ML estimates for known or invented materials:

compound  space group  method  result
C$_{12}$H$_{8}$Cl$_{5}$NO  P-1, triclinic  ML-r2SCAN and r2SCAN+rVV10  electronic permittivity 2.95
Sc$_{8}$Se$_{3}$S$_{9}$O$_{48}$  Cmce, orthorhombic  ML-r2SCAN+U and HSE06  electronic permittivity 2.78
Na3Ge3TaSn2O14  P-1  ML-r2SCAN  electronic permittivity by r2SCAN 3.27
CsScGe$_{2}$O$_{6}$  C2/c, monoclinic  ML-r2SCAN  electronic permittivity by r2SCAN 3.37
ordered PbZr$_{0.6}$Ti$_{0.4}$O$_{3}$  Cmm2, orthorhombic  ML-r2SCAN  electronic permittivity 5.81
Cd(SH)Cl  P6$_{3}$mc, hexagonal  ML-HSE06  electronic permittivity 3.71
Na$_{5}$Ac$_{4}$Zr$_{4}$O$_{16}$F  I-4, tetragonal  ML-HSE06  electronic permittivity 3.59
BiYO3  Pnma  ML-HSE06  electronic permittivity 4.81
Fr$_{3}$YbF$_{6}$  R-3m, rhombohedral  ML-r2SCAN  electronic permittivity 2.44
Se$_{5}$S  C2, monoclinic  ML-r2SCAN  electronic permittivity 8.9
CoBO3  Fmmm  ML-r2SCAN  electronic permittivity 6.08
Fe$_{2}$O(TeO$_{4}$)$_{2}$  Ia-3, cubic  ML-HSE06  electronic permittivity 4.24
SnTeS$_{3}$  Pnma, orthorhombic  ML-HSE06  electronic permittivity 9.9
Bi$_{2}$Mn$_{3}$O$_{9}$  I23, cubic  ML-HSE06  electronic permittivity 7.09
LiMn$_{3}$F$_{7}$  Cmcm, orthorhombic  ML-HSE06  electronic permittivity 2.25
AlOF (aluminum fluoride oxide)  I-4m2, tetragonal  ML-r2SCAN  electronic permittivity by r2SCAN 2.26